# Surrogate-model predictions for materials that may not exist

[ML-r²SCAN] RbSrCaH3Se [P4/nmm], (001) surface: ionization potential = 3.56 eV
[ML-r2SCAN+rVV10] Ra7YAg15Te16 [Pc], (100)-oriented surface: ionization potential = 4.51 eV
[ML-r2SCAN+rVV10] Li4HfSe4 [I-42m], (001)-oriented surface: ionization potential = 6.22 eV
[ML-r²SCAN] CaPdIrO6 [P-31c], (10-10)-oriented surface: ionization potential = 5.99 eV